Estimates for ideal, clean interfaces

Formula, Method, Remark, Work of separation (WoS) [J/m²]
orthorhombic Mo2C(101)/orthorhombic BaZnOS(110), estimated r²SCAN+rVV10, this method failed a lab check: work of separation, 2.48